Properties predicted by machine learning for known or invented materials (not calculations).

1. Ta3AsSe2 [P-62m], (21-30) surface: an ML model of the study of adsorption in HSE06 (starting from r2SCAN's structures) N adsorption energy (HSE06) -1.7 eV
2. SrNiGe2 [R-3m]: ML-r2SCAN E_form -0.5 eV per atom
3. ZrW2/AlGaSb2 (001) Schottky junction: ML-r2SCAN interfacial energy σ 0.6 J/m²
4. BaNi2Sb2 [P21/m]: ML-r2SCAN+rVV10 G 35 GPa
5. FeCo4Al [P4/nmm], (100) surface: ML-PBEsol surface energy per unit area 2.6 J/m²
6. C3H8OBr2 [Fdd2, orthorhombic]: ML-HSE06 electronic dielectric constant 2.6
7. amorphous Sr88Hf12 oxide: ML-r2SCAN with HSE06's shift (remark: a learned potential made the glass; this method failed a lab check) predicted Tauc gap energy ET 4.0 eV
8. RuCr3Sr12 [Pnma, orthorhombic]: ML-r2SCAN bulk modulus K 17 GPa
9. BaZr4Cu9P5 [P4/mmm], Cu and Zr on each other's sites, charge: 0: ML-r2SCAN site-exchange energy for two neighboring atoms 2.3 eV
10. germanium disulfide (GeS2) [P-6m2, hexagonal]: ML-HSE06 electronic dielectric constant 5.2
11. NiSi2 (111)–single-layer BiOCl interface: ML-r2SCAN+rVV10 unrelaxed W_sep 0.3 J/m²
12. Mg6MnVO8 [Fm-3m]: ML-HSE06 electronic dielectric constant 3.4
13. ZrSr3O5 [C2, monoclinic], Zr-on-Sr antisite defect: ML-DD-RSH-CAM (remark: further charges may be stable) donor level (+/0) above Ev 6.0 eV
14. NaCa2Al2Bi3 [P-3m1]: ML-r2SCAN G 21 GPa
15. Ni3B on diamond(001): ML-r2SCAN interfacial energy σ 3.8 J/m²
16. amorphous ZnO–SnO2–Al2O3–WO3 (46.4 mol% ZnO, 26.5 mol% SnO2, 10.5 mol% Al2O3, 16.6 mol% WO3): ML-r2SCAN+rVV10 (remark: a learned potential made the glass) E 99 GPa
17. fluorite CaF2 (110) on top of α-CdP2 (010), fit 2: ML-r2SCAN+rVV10 (remark: this method failed a lab check) interface separation energy 0.5 J/m²
18. amorphous Ga29Se71 (at.%): ML-r2SCAN+D3 (remark: a learned potential made the glass) form. energy -0.4 eV per atom
19. AlPb4Sb3O13 [R3m, rhombohedral]: ML-r2SCAN predicted band gap 1.7 eV
20. Ir2Mg2Ge [R-3m, rhombohedral]: ML-r2SCAN bulk modulus K 143 GPa
21. InCa3O6 [R-3, rhombohedral]: ML-r2SCAN (remark: without LO-TO splitting) maximum zone-center phonon frequency (no LO-TO splitting) 649 cm^-1
22. Ca8Ge15MoO40(10-1) surface [Pm, monoclinic]: ML-r2SCAN ionisation energy 4.5 eV
23. amorphous Bi0.65Ba0.21Ta0.14O1.19N0.23: ML-r2SCAN+rVV10 (remark: a learned potential made the glass) E 43 GPa
24. TiC (100)–single-layer MoSi2N4 interface: ML-r2SCAN+rVV10 with HSE06 band edges (remark: this method failed a lab check) φBn 0.8 eV
25. Ca2Tl2H3Br5 [P31m]: ML-r2SCAN and r2SCAN+rVV10 electronic dielectric constant 3.7
26. Cu (111)–Ni2B (101) (CuAl2 type) interface: ML-r2SCAN+rVV10 (remark: this method failed a lab check) work of interfacial separation per unit area 3.7 J/m²
27. ScYSrTe4(100) surface [P2/m, monoclinic], from the bulk band edges: ML-r2SCAN+rVV10 ionisation energy 4.0 eV
28. CrGaMnO4 [Imma, orthorhombic]: ML-r2SCAN+U (remark: without LO-TO splitting) maximum zone-center phonon frequency (no LO-TO splitting) 678 cm^-1
29. Lu2YSi [P63mc]: ML-r2SCAN+D4 G 38 GPa
30. Mg2NaKSi4O10F2 [C2, monoclinic], F-on-K antisite defect: ML-DD-RSH-CAM (remark: further charges may be stable) donor level (+/0) above Ev 2.5 eV
31. YMgAu [P-62m], (20-21) surface: ML-r2SCAN surface energy per unit area 1.1 J/m²
32. TlHgC2N2I [P-1, triclinic]: ML-r2SCAN+rVV10 effective mass of electrons 0.8 m₀